Estimated by a model fitted to DFT

At the ML-r²SCAN+rVV10 level, AgGaTe2(101) (I-42d) on top of InGaSb2(100) (P-4m2) [zincblende (110)] shows an interface separation energy of 0.54 J m⁻².
At the ML-r²SCAN+rVV10 level, Pm-3m PrCd(110) on Ia-3 Dy2O3(110) (remark: this method failed a lab check: work of separation) shows an interface separation energy of 1.77 J m⁻².
According to ML-r²SCAN+rVV10, Fm-3m ZrC(100) on P-3m1 SiTe2(0001) has an interface separation energy of 0.91 J m⁻².
According to ML-r²SCAN+rVV10, CdSe(100) (F-43m) on top of As2O5(100) (P212121) has an interface separation energy of 1.32 J m⁻².
At the ML-r²SCAN+rVV10 level, P63/mmc Ru(0001) on R-3c Ni3C(10-14) shows an interface separation energy of 4.3 J m⁻².
At the ML-r²SCAN+rVV10 level, SrGa4(101) (I4/mmm) on top of Mo2GaC(0001) (P63/mmc) shows an interface separation energy of 3.67 J m⁻².
According to ML-r²SCAN+rVV10, Im-3m Fe(110) on I4/mmm TiAl3(001) has an interface separation energy of 4.43 J m⁻².
According to ML-r²SCAN+rVV10, Ag(111) on Bi2O3(010) (bismite structure) (remark: this method failed a lab check: a work of adhesion's change between two substrates) has a work of interfacial separation per unit area of 0.6 J m⁻².
At the ML-r²SCAN+rVV10 level, Ta2Si(211) (I4/mcm) on top of PdGe(101) (Pnma) shows an interface separation energy of 3.08 J m⁻².
According to ML-r²SCAN+rVV10, Na2S(111) (Fm-3m) on top of RbO(001) (Immm) has an interface separation energy of 0.22 J m⁻².
At the ML-r²SCAN+rVV10 level, CoGe2(110) (Cmce) on top of Cr(110) (Im-3m) shows an interface separation energy of 3.84 J m⁻².
According to ML-r²SCAN+rVV10, HfB2(10-11) (P6/mmm) on top of BaTe3(100) (P-421m) (remark: this method failed a lab check: work of separation) has an interface separation energy of 1.76 J m⁻².
At the ML-r²SCAN+rVV10 level, P213 CoSi(110) on P-6m2 WN(10-12) shows an interface separation energy of 4.34 J m⁻².
According to ML-r²SCAN+rVV10, P63mc Ru7B3(0001) on Fm-3m Li2Se(111) (remark: this method failed a lab check: work of separation) has an interface separation energy of 1.55 J m⁻².
At the ML-r²SCAN+rVV10 level, FePd(101) (P4/mmm) on top of GaP(110) (F-43m) (remark: this method failed a lab check: work of separation) shows an interface separation energy of 2.05 J m⁻².
According to ML-r²SCAN+rVV10, LaRu2(111) (Fd-3m) on top of Sm(0001) (P63/mmc) has an interface separation energy of 2.47 J m⁻².
According to ML-r²SCAN+rVV10, the interface between Ga(010) and TiSi(110) (remark: this method has passed no lab check, and failed one on pairs that react) has a work of interfacial separation per unit area of 2.08 J m⁻².
At the ML-r²SCAN+rVV10 level, I41md NbAs(001) on P63/mmc Re(10-11) shows an interface separation energy of 5.11 J m⁻².
At the ML-r²SCAN+rVV10 level, W(100) (Im-3m) on top of SrMg2As2(0001) (P-3m1) (remark: this method failed a lab check: work of separation) shows an interface separation energy of 2.42 J m⁻².
According to ML-r²SCAN+rVV10, TaB2(10-11) (P6/mmm) on top of BaAg2(011) (Imma) has an interface separation energy of 1.47 J m⁻².
At the ML-r²SCAN+rVV10 level, ZrNi3(0001) (P63/mmc) on top of Ir(100) (Fm-3m) shows an interface separation energy of 5.4 J m⁻².
At the ML-r²SCAN+rVV10 level, Fm-3m MgSe(100) on Fm-3m SnTe(100) shows an interface separation energy of 0.34 J m⁻².
At the ML-r²SCAN+rVV10 level, Ti3Al(10-10) (P63/mmc) on top of PbS(100) (Fm-3m) (remark: this method failed a lab check: work of separation) shows an interface separation energy of 2.69 J m⁻².
At the ML-r²SCAN+rVV10 level, La2BiO2(103) (I4/mmm) on top of Al(110) (Fm-3m) shows an interface separation energy of 1.27 J m⁻².